Surrogate-model predictions for known or invented materials:

Crystal & Functional & Remark & Threshold-voltage change (ΔV$_{TH}$) [V] \\
\hline
amorphous SiO2/HfO2 with an oxide layer of 75% Dy and 25% Zr & ML-r²SCAN & a learned potential made the glass; this method failed a lab check; the HfO2 is largely crystalline & -0.311 \\